Rough figures, taken from calculations and perturbed at random.

For the migration barrier (in all three dimensions) for the magnesium–vacancy pair moving on the titanium sublattice in titanium disilicide (TiSi₂) (Fddd, C54) (remark: 2 of the search's elastic bands or relaxations gave no result, which could hide a lower path), the approximate r2SCAN value is about 4.6 eV.
[approximate r2SCAN with HSE06 band edges] The hole barrier for WSi2 on N-terminated diamond(001) (remark: this method failed its lab check) is about 2.4 eV.
The approximate HSE06 number for the binding energy (positive if they attract) (between neutral defects) of a pair made of an oxygen-site vacancy and zirconium on the yttrium site in cubic yttrium oxide (Ia-3) is 0.00 eV.
With the approximate r2SCAN functional, the upper bound on the migration barrier (in all three dimensions) for interstitial hafnium diffusion in yttrium fluoride (YF₃) (Pnma, orthorhombic, net charge +4) (remark: The lowest form's or the saddle's largest moves, in the smaller cell and then in HSE06, add up to over 0.8 Å, so HSE06's value is less sure) works out to about 1.65 eV.
Estimated electron barrier from the first layer into the second for the junction between Si₀.₅₆₂₅Ge₀.₃₄₃₇₅Sn₀.₀₉₃₇₅ and germanium on Ge(001) (approximate HSE06 + spin-orbit coupling): about 0.3 eV.
What does approximate r2SCAN (VASP, relaxed, k points: 4) give for the segregation energy from the bulk of P for Si in plane 1 (site 1, with 2 Ge and 2 Si as neighbours) at a contact of amorphous Ti0.33(Si,Ge)0.67 on Si0.5Ge0.5, sample 2? -0.93 eV.
The approximate HSE06 transition level above valence band (+2/+1) for Sn on C's site next to interstitial C in C (Fd-3m) (remark: Sn_C–C_i(+2) may not be converged; Sn_C–C_i(+1) may not be converged; at or just beyond a band edge in HSE06) is about -0.22 eV.
For La on Zr's site next to W on Hf's site in HfZrO4 (Pc, an ordered alloy), the binding energy (positive if they attract) (La_Zr(0) + W_Hf(+2) → La_Zr–W_Hf(+2)) at the approximate r2SCAN level of theory is -0.09 eV.
Result for a pair made of a hydrogen interstitial defect and nitrogen on the oxygen site in c-indium oxide (remark: N_O–H_i(+4) may not be converged), approximate r2SCAN level, transition level above valence band (+4/+3): about 0.09 eV.
The short answer is that the approximate r2SCAN upper bound on the migration barrier (in all three dimensions) for interstitial carbon diffusion in molybdenum disulfide (MoS₂) (P6₃/mmc, bulk 2H, net charge 0) is about 3.0 eV.
Within approximate r2SCAN, the metastable transition level above valence band (+1/0) for F on O's site next to Ge on Y's site in cubic Y2O3 (Ia-3) comes to 2.27 eV.
This section concerns the nickel(111)–1L-Sb₂Te₃ interface, whose unrelaxed work of separation in approximate r2SCAN+rVV10 is about 1.6 J/m².
The lowest energy found relative to the nearest pair (charge -3, 4.83 Å apart) for a pair made of a tin-site vacancy and fluorine on the oxygen site in rutile tin dioxide (P4₂/mnm) (remark: F_O–v_Sn can rearrange into a lower defect), according to approximate r2SCAN, is about 1.6 eV.
Density functional theory with approximate HSE06 puts the transition level above valence band (0/-1) for Sr on La's site next to Zr on La's site in hexagonal La2O3 (P-3m1) (remark: the host may rearrange around Sr_La–Zr_La(-1)) at 4.73 eV.
The transition level above valence band (+1/0) for a pair made of a nitrogen-site vacancy and aluminum on the gallium site in alpha-gallium nitride, according to approximate r2SCAN, is 2.65 eV.
Approximate r2SCAN predicts the partition energy (inside In0.5Ga0.5P less inside GaAs) for substitutional B on the Ga or In site at the In₀.₅Ga₀.₅P/GaAs(001) heterointerface (1.56·10¹⁴ at./cm²) to be about 0.0 eV.
[approximate HSE06] The top of the highest hop in which the guest moves for the boron–vacancy pair moving on the gallium sublattice in gallium arsenide (GaAs) (F-43m, zinc-blende, triply negative) is 2.91 eV.
For the binding energy (positive if they attract) (between neutral defects) for C on S's site next to O on S's site in 2H-MoS2 (P63/mmc) (remark: C_S–O_S(0) has its parts in two layers), the approximate HSE06 value is about -0.7 eV.
